film of Cu3Au(111) on B-terminated aluminium diboride-structured TiB2(0001) by ML-r²SCAN+rVV10 (remark: this method failed a lab check) → work of separation 3.57 J m⁻²
film of W(110) on C40-structured TaSi2(10−11) by ML-r²SCAN+rVV10 (remark: this method failed a lab check) → work of separation 4.46 J m⁻²
film of Tl(0001) on Co2Si-structured Ni2Si(210) by ML-r²SCAN+rVV10 (remark: this method failed a lab check) → work of separation 1.64 J m⁻²
film of Mo(110) on orthorhombic perovskite-structured YAlO3(010) by ML-r²SCAN+rVV10 (remark: this method failed a lab check) → work of separation 2.57 J m⁻²
film of Pd(111) on B-terminated aluminium diboride-structured NbB2(0001) by ML-r²SCAN+rVV10 (remark: this method failed a lab check) → work of separation 4.04 J m⁻²
film of Au(111) on bixbyite-structured Y2O3(110) by ML-r²SCAN+rVV10 (remark: this method failed a lab check) → work of separation 0.98 J m⁻²
film of CoAl(110) on MnP-structured NiSi(111) by ML-r²SCAN+rVV10 (remark: this method failed a lab check) → work of separation 3.40 J m⁻²
film of RuAl(110) on anti-CdI2-structured Ta2C(01−11) by ML-r²SCAN+rVV10 (remark: this method failed a lab check) → work of separation 4.21 J m⁻²
Ga(010) on Hf-ended SrHfO3(101) (orthorhombic perovskite structure) by ML-r²SCAN+rVV10 (remark: this method failed a lab check) → work of separation 1.09 J m⁻²
film of Cu(111) on Pd-terminated delafossite-structured PdCoO2(0001) by ML-r²SCAN+rVV10 (remark: this method failed a lab check) → work of separation 4.15 J m⁻²
Sn(100) on La2SiO5(100) (X1 oxyorthosilicate structure) by ML-r²SCAN+rVV10 (remark: this method failed a lab check) → work of separation 0.70 J m⁻²
film of Ag(001) on thortveitite-structured Y2Si2O7(110) by ML-r²SCAN+rVV10 (remark: this method failed a lab check) → work of separation 0.72 J m⁻²
film of Pd(111) on ZrO2-terminated cubic perovskite-structured BaZrO3(001) by ML-r²SCAN+rVV10 (remark: this method failed a lab check) → work of separation 1.37 J m⁻²
film of Cu(001) on fluorite-structured PbF2(111) by ML-r²SCAN+rVV10 (remark: this method failed a lab check) → work of separation 0.71 J m⁻²
film of Pb(001) on delafossite-structured PtCoO2(11−20) by ML-r²SCAN+rVV10 (remark: this method failed a lab check) → work of separation 1.54 J m⁻²
Cu3Au(111) on B-ended NbB2(0001) (aluminium diboride structure) by ML-r²SCAN+rVV10 (remark: this method failed a lab check) → work of separation 3.05 J m⁻²
film of Ir(111) on cubic perovskite-structured KTaO3(110) by ML-r²SCAN+rVV10 (remark: this method failed a lab check) → work of separation 0.96 J m⁻²
film of Ir(111) on ZrO2-terminated cubic perovskite-structured BaZrO3(001) by ML-r²SCAN+rVV10 (remark: this method failed a lab check) → work of separation 1.38 J m⁻²
Ni(001) on SrF2(111) (fluorite structure) by ML-r²SCAN+rVV10 (remark: this method failed a lab check) → work of separation 0.62 J m⁻²
film of Cr(110) on X2 oxyorthosilicate-structured Y2SiO5(−111) by ML-r²SCAN+rVV10 (remark: this method failed a lab check) → work of separation 1.55 J m⁻²
film of RuAl(110) on TaN-terminated TaN(10−11) (tungsten carbide type) by ML-r²SCAN+rVV10 (remark: this method failed a lab check) → work of separation 3.67 J m⁻²
film of Sb(0001) on scheelite-structured CaWO4(112) by ML-r²SCAN+rVV10 (remark: this method failed a lab check) → work of separation 0.31 J m⁻²
film of Cu3Au(111) on FeB-structured HfSi(210) by ML-r²SCAN+rVV10 (remark: this method failed a lab check) → work of separation 2.84 J m⁻²
Al3Sc(111) on Ta-ended Ta2N(0001) (ε-Fe2N structure) by ML-r²SCAN+rVV10 (remark: this method failed a lab check) → work of separation 4.21 J m⁻²
film of Be(0001) on anti-anatase-structured Mo2N(001) by ML-r²SCAN+rVV10 (remark: this method failed a lab check) → work of separation 3.22 J m⁻²
film of Cd(0001) on HfO2(−111) (baddeleyite type) by ML-r²SCAN+rVV10 (remark: this method failed a lab check) → work of separation 0.56 J m⁻²
In(101) on YVO4(100) (zircon structure) by ML-r²SCAN+rVV10 (remark: this method failed a lab check) → work of separation 0.47 J m⁻²
film of Zr(0001) on Mg-terminated cubic perovskite-structured KMgF3(001) by ML-r²SCAN+rVV10 (remark: this method failed a lab check) → work of separation 0.84 J m⁻²
film of In(101) on CrB-structured TaB(101) by ML-r²SCAN+rVV10 (remark: this method failed a lab check) → work of separation 2.32 J m⁻²
film of Pd(111) on MnP-structured NiSi(011) by ML-r²SCAN+rVV10 (remark: this method failed a lab check) → work of separation 4.02 J m⁻²
film of Ag(111) on rutile-structured RuO2(101) by ML-r²SCAN+rVV10 (remark: this method failed a lab check) → work of separation 1.31 J m⁻²
film of Tl(0001) on C40-structured VSi2(0001) by ML-r²SCAN+rVV10 (remark: this method failed a lab check) → work of separation 1.30 J m⁻²